Estimates, from a fitted model

Each compound, then its ML-estimated elastic constant C44 [gigapascals]
Ta0.22Fe0.78 (P6_3/mmc), 90
TbBi0.9Nb0.1O3, 46.0
Ni0.05Ag0.95, 42.9
Fe0.95Br0.2O0.8, 27.0
CsKCl2, 5.3
ZnMg (Pm-3m), 28.1
Ir0.6Cu0.4, 115
Sr3W2BrF13, 17.0
LiBrO3, 18.0
Mn2Fe4Tl3Zn3F21, 28.3
Ru0.88Ir0.12Se2, 83
Ge3P4, 43.6
HoNi2B2O, 81
Mn5Tl6C4O24, 32.3
Ce2Pt, 24.5
Mn2.83Fe0.17O4, 62
Sr2MoW2O8, 54
CrRhBi2O6, 65
NdCu0.9In1.1, 43.7
Al0.44Sc0.56N, 156
Fe0.35Ni0.65 (Fm-3m), 122
Cu1.9Cd0.1O, 14.8
Fe0.43Mn0.57, 126
Au0.3Ni0.7, 82
DyTi, 30.4
RbSmRu2, 5.4
ScCr3 (Pm-3n), 56
KLiO4Se, 16.4
K2NaLaCl6, 8.2
CaSi3, 50